{"formula": "a-(In2O3)0.361(MgO)0.639", "xc": "ML-r2SCAN", "remark": "a learned potential made the glass", "ε_s": 13}